Estimated by a model fitted to DFT

Compound, Theory, Remark, Result
hexagonal YSi₂ (101̄0) on LiI (100), estimated r²SCAN+rVV10, this method failed a lab check: work of separation, ideal work of separation (W_sep) 0.26 J m⁻²
Au (110) on ZnSnSb₂ (110), estimated r²SCAN+rVV10, this method failed a lab check: work of separation, ideal work of separation (W_sep) 1.54 J m⁻²
FeCo (110) on LaRh₂ (100), estimated r²SCAN+rVV10, -, ideal work of separation (W_sep) 3.25 J m⁻²
Hf₂S (0001) on Ni₃Si (111), estimated r²SCAN+rVV10, -, ideal work of separation (W_sep) 4.68 J m⁻²
TmMg (110) on Bi₂Se₃ (0001), estimated r²SCAN+rVV10, this method failed a lab check: work of separation, ideal work of separation (W_sep) 2.3 J m⁻²
Sr₃SiO (100) on NaCl (110), estimated r²SCAN+rVV10, -, ideal work of separation (W_sep) 0.41 J m⁻²
CsICl₂ (112̄0) on Ge₂As₂Te₅ (0001), estimated r²SCAN+rVV10, -, ideal work of separation (W_sep) 0.23 J m⁻²
Pnma SrRuO3(010) on Cmc21 K2Se3(010), estimated r²SCAN+rVV10, this method failed a lab check: work of separation, ideal work of separation (W_sep) 1.28 J m⁻²
I4/mmm WSi2(001) on I4/mmm In(001), estimated r²SCAN+rVV10, -, ideal work of separation (W_sep) 1.66 J m⁻²
NbP (101) on YPd₃ (111), estimated r²SCAN+rVV10, -, ideal work of separation (W_sep) 2.9 J m⁻²
HoTe (100) on CaO (100), estimated r²SCAN+rVV10, this method failed a lab check: work of separation, ideal work of separation (W_sep) 0.48 J m⁻²
ZnSiN₂ (010) on TaON (100), estimated r²SCAN+rVV10, -, ideal work of separation (W_sep) 2.97 J m⁻²
ZrRu (111) on Pd (100), estimated r²SCAN+rVV10, -, ideal work of separation (W_sep) 4.3 J m⁻²
Cmcm NbB(001) on Fm-3m Au(111), estimated r²SCAN+rVV10, -, ideal work of separation (W_sep) 2.99 J m⁻²
interface between Sc (0001) and molybdenum disilicide-type MoSi₂ (110), estimated r²SCAN+rVV10, "this method has passed no lab check, and failed one on pairs that react", separation work 3.49 J m⁻²
Co₂MnGe (110) on WC (101̄0), estimated r²SCAN+rVV10, -, ideal work of separation (W_sep) 4.27 J m⁻²